Surrogate-model predictions

Zr₃AlN(001) [Cmcm] on germanium(100) [Fd3̄m] by ML-r2SCAN+rVV10 (remark: this method failed a lab check: work of separation) -> work of separation per unit area 2.31 J/m2
R-3m KLaTe2(0001) on Fm-3m Rb2Se(111) by ML-r2SCAN+rVV10 -> work of separation per unit area 0.37 J/m2
Pm-3m TbZn(100) on R-3c Zr3O(10-11) by ML-r2SCAN+rVV10 -> work of separation per unit area 3.05 J/m2
aluminum arsenide (110) [F4̄3m] on cadmium germanium arsenide (100) [I4̄2d] by ML-r2SCAN+rVV10 -> work of separation per unit area 0.92 J/m2
YNi₂(100) [Fd3̄m] on Nb₃Al₂C(100) [P4₁32] by ML-r2SCAN+rVV10 -> work of separation per unit area 3.82 J/m2
silica(001) [P4₁2₁2] on strontium selenide (100) [Fm3̄m] by ML-r2SCAN+rVV10 -> work of separation per unit area 1.07 J/m2
Pm-3m MgAu(110) on I4/mmm In(101) by ML-r2SCAN+rVV10 -> work of separation per unit area 1.39 J/m2
IrGe(011) [Pnma] on tungsten(110) [Im3̄m] by ML-r2SCAN+rVV10 -> work of separation per unit area 4.16 J/m2
AgYTe₂(100) [P4̄2₁m] on silica(001) [P4₁2₁2] by ML-r2SCAN+rVV10 -> work of separation per unit area 1.48 J/m2
trinickel diselenide (101̄1) [R32] on pentavanadium trisilicide (100) [I4/mcm] by ML-r2SCAN+rVV10 -> work of separation per unit area 3.01 J/m2
P63/mmc MgMoN2(10-10) on R3m GeTe(11-20) by ML-r2SCAN+rVV10 -> work of separation per unit area 1.28 J/m2
niobium-tin(100) [Pm3̄n] on palladium(110) [Fm3̄m] by ML-r2SCAN+rVV10 -> work of separation per unit area 5.01 J/m2
niobium-germanium(111) [Pm3̄n] on Ag₂BaS₂(0001) [P3̄m1] by ML-r2SCAN+rVV10 (remark: this method failed a lab check: work of separation) -> work of separation per unit area 2.57 J/m2
LaZn₅(101̄0) [P6/mmm] on magnesium diboride (0001) [P6/mmm] by ML-r2SCAN+rVV10 -> work of separation per unit area 4.03 J/m2
yttrium iodide (0001) [R3̄] on GST124(0001) [R3̄m] by ML-r2SCAN+rVV10 -> work of separation per unit area 0.23 J/m2
AgMg(110) on TaN-ended TaN(11−21) (ε-TaN structure) by ML-r2SCAN+rVV10 (remark: this method has passed no lab check, and failed one on pairs that react) -> interface separation energy 2.16 J/m2